Rough figures, taken from calculations and perturbed at random

approximate HSE06 hybrid DFT predicts that substitutional silicon on the hafnium site adjacent to substitutional nitrogen on the oxygen site in monoclinic HfO2 (space group P2_1/c) has a (2+/−) transition level above the valence band of 2.24 eV.